Approximate values: calculated results with some random noise added.

Within the approximate r²SCAN with HSE06 band edges approximation, the hole barrier height for RhGa on Si(110) (remark: this method failed its lab check) takes the value 0.15 eV.
Density functional theory with approximate r²SCAN with HSE06 band edges puts the hole barrier height for the Pt$_{3}$Te$_{4}$–ZnO (10$\bar{1}$0) interface (remark: this method failed its lab check) at about 2.0 eV.
The short answer is that the approximate r²SCAN with HSE06 band edges hole barrier height for the ScNi$_{2}$Ga–InAlAs$_{2}$ (001) interface (remark: this method failed its lab check) is 0.8 eV.
According to approximate r²SCAN+rVV10 with HSE06 band edges, the hole barrier height for monolayer ZrS3 on RuAl(110) (remark: the sheet didn't stay whole; this method failed a lab check: a barrier's change between two contacts, against spectra) equals about 1.63 eV.
Property: valence band step from Tm$_{1}$O$_{1.09}$N$_{0.27}$ to Si; system: Si covered by amorphous TmN$_{0.27}$O$_{1.09}$ (remark: a learned potential made the glass; this method failed its lab check; 4f levels left out); approximate r²SCAN with hybrid band edges value: about 1.72 eV.
The table lists the approximate r²SCAN with HSE06 band edges hole barrier height for a Co$_{3}$Ta gate electrode on amorphous HfO$_{2}$ (remark: a learned potential made the glass; doubtful) as about 3.45 eV.
